In place of calculations or measurements, all entries below give a machine-learned model's estimate of what the named method would yield. Some random noise has been added.

For a pair made of iron replacing zinc and tellurium replacing oxygen (Fe_Zn–Te_O) in B4 ZnO, we find the ML-predicted HSE Eb (neutral pair from neutral constituents, isolated defects minus complex) to be 0.51 eV.
ML-predicted r²SCAN minimum segregation energy (interface minus semiconductor interior, at the most favourable site) for one nitrogen atom in place of a host Si atom in the interfacial region of NiAl/Si(110) (remark: an idealized interface): -1.9 eV.
For the interfacial dopant segregation energy for one ruthenium atom in an interstitial position located at the SiGe(001)/Sc5Si3 boundary (remark: an idealized interface), the ML-predicted r²SCAN value is -2.66 eV.
As for the interface between Ni(111) and rock salt-type VN(110) containing a sheet density of 8.4e14 chlorine atoms per cm² (remark: not checked against measurements), the relaxed separation work with ML-predicted r²SCAN comes out at 0.2 J/m^2.
Entry for Cu(111) bonded to B-terminated aluminium diboride-type NbB2(0001) with zirconium at an areal density of 12.0 nm^-2 in between (remark: this method has passed no lab check, and failed one on pairs that react): ML-predicted r²SCAN+rVV10 relaxed adhesion energy (work per area to split the interface, minimized over which surface keeps the impurity) = 4.1 J/m^2.
